Estimates, from a fitted model

Each compound, then its ML-estimated band gap [eV]
Cs3Pb0.1Bi0.9 0.44
HgAgPS3 (No. 9) 2.29
TiNi2S4 0.37
Cu2GeSe2.75S0.25 0.99
In0.8Ga0.24Sb0.2P0.76 1.14
Na2Rb0.05Cs0.95Sb (Fm-3m) 0.80
H13Au3Br10N4 2.30
Dy0.9Ho0.1NbO4 4.81
Ge0.85Sn0.15Te 0.60
Cs2As2PbSe9 1.51
AgAl0.05Ga0.95O2 2.60
BiV2LuO8 2.59
PtS0.94O0.06 1.02
Al2Se2.88S0.12 3.16
CuTbAgSe3 1.21
In8S1.1Se13.9 1.58
Sn3RbP3 1.36
Ba0.8Eu0.2Mn2Sb2 0.31
AgSbPbS2.88Se0.12 1.51
FeSrSeO 1.53
In0.35Sn0.65Te (No. 225) 0.25
La0.6Ce0.4Ag0.4Te2 0.52
Sr2Ni0.1Zn0.9TeO6 4.09
Cs2RbBiCl6 3.34